Q: What does ML-r²SCAN+rVV10 shifted to the HSE06 gap give for monoclinic seleninyl difluoride (SeOF2) in P21/c, monoclinic?
A: The threshold energy for direct absorption of 1 per micrometer is 6.08 eV.

Q: What does ML-r²SCAN shifted to the HSE06 gap give for rhombohedral RbSi2BiS3O4 in R3, rhombohedral?
A: The threshold energy for direct absorption of 1 per micrometer is 3.60 eV.

Q: What does ML-r²SCAN shifted to the HSE06 gap with spin–orbit coupling give for orthorhombic Bi2O2(TeO4) in Ccce, orthorhombic?
A: The threshold energy for direct absorption of 1 per micrometer is 3.05 eV.

Task: estimate the ML-r²SCAN+rVV10 shifted to the HSE06 gap result for monoclinic Sn3SiO5 in P21, monoclinic.
Answer: threshold energy for direct absorption of 1 per micrometer 2.82 eV

Task: estimate the ML-r²SCAN+rVV10 shifted to the HSE06 gap result for Si7H5KOS in C2/c.
Answer: threshold energy for direct absorption of 1 per micrometer 2.79 eV

Task: estimate the ML-r²SCAN+rVV10 shifted to the HSE06 gap result for C12H9BrN4O3 in Cc.
Answer: threshold energy for direct absorption of 1 per micrometer 3.05 eV

Task: estimate the ML-r²SCAN+rVV10 shifted to the HSE06 gap result for monoclinic NaLiSc2Ge2Se6 in P21, monoclinic.
Answer: threshold energy for direct absorption of 1 per micrometer 1.96 eV

Task: estimate the ML-r²SCAN+rVV10 shifted to the HSE06 gap result for triclinic MgGa2Te3S in P1, triclinic.
Answer: threshold energy for direct absorption of 1 per micrometer 2.54 eV

Task: estimate the ML-r²SCAN shifted to the HSE06 gap with spin–orbit coupling result for triclinic CuInIBr3 in P1, triclinic.
Answer: threshold energy for direct absorption of 1 per micrometer 2.38 eV

Task: estimate the ML-r²SCAN shifted to the HSE06 gap result for BiCaO3 in P21/c.
Answer: threshold energy for direct absorption of 1 per micrometer 2.30 eV

Q: What does ML-r²SCAN shifted to the HSE06 gap give for orthorhombic Cs14K8Tl7AgF45 in Imm2, orthorhombic?
A: The threshold energy for direct absorption of 1 per micrometer is 3.91 eV.

Task: estimate the ML-r²SCAN+rVV10 shifted to the HSE06 gap result for monoclinic K2Ba2Co2Sn2HgS10 in C2/c, monoclinic.
Answer: threshold energy for direct absorption of 1 per micrometer 2.89 eV

Task: estimate the ML-r²SCAN shifted to the HSE06 gap result for orthorhombic RbUSbO6 in Imma, orthorhombic.
Answer: threshold energy for direct absorption of 1 per micrometer 3.98 eV

Task: estimate the ML-r²SCAN shifted to the HSE06 gap with spin–orbit coupling result for monoclinic CsRb3Cd2Pb2 in Pm, monoclinic.
Answer: threshold energy for direct absorption of 1 per micrometer 0.59 eV

Task: estimate the ML-r²SCAN shifted to the HSE06 gap result for orthorhombic TlAgPuO3 in Cmcm, orthorhombic.
Answer: threshold energy for direct absorption of 1 per micrometer 2.32 eV

Task: estimate the ML-r²SCAN+rVV10 shifted to the HSE06 gap result for rhombohedral BaMgBiI in R-3m, rhombohedral.
Answer: threshold energy for direct absorption of 1 per micrometer 2.01 eV

Q: What does ML-r²SCAN shifted to the HSE06 gap give for trigonal RbCoS2 in P-3m1, trigonal?
A: The threshold energy for direct absorption of 1 per micrometer is 2.69 eV.

Task: estimate the ML-r²SCAN+rVV10 shifted to the HSE06 gap result for Rh2S2FI in Cm.
Answer: threshold energy for direct absorption of 1 per micrometer 1.77 eV

Q: What does ML-r²SCAN shifted to the HSE06 gap give for Y3CuO6 in P2/m?
A: The threshold energy for direct absorption of 1 per micrometer is 2.60 eV.

Task: estimate the ML-r²SCAN+rVV10 shifted to the HSE06 gap result for C6H8N2NiO4S in Cmcm.
Answer: threshold energy for direct absorption of 1 per micrometer 4.10 eV

Task: estimate the ML-r²SCAN shifted to the HSE06 gap result for monoclinic barium sulphate (BaSO4) in P21/c, monoclinic.
Answer: threshold energy for direct absorption of 1 per micrometer 8.56 eV

Q: What does ML-r²SCAN+rVV10 shifted to the HSE06 gap give for triclinic C8H14N4O6P2 in P-1, triclinic?
A: The threshold energy for direct absorption of 1 per micrometer is 4.34 eV.

Task: estimate the ML-r²SCAN shifted to the HSE06 gap result for trigonal RbLiPuF6 in P-31c, trigonal.
Answer: threshold energy for direct absorption of 1 per micrometer 5.69 eV

Q: What does ML-r²SCAN+rVV10 shifted to the HSE06 gap give for C12H12I2Ni2O3 in P63?
A: The threshold energy for direct absorption of 1 per micrometer is 3.16 eV.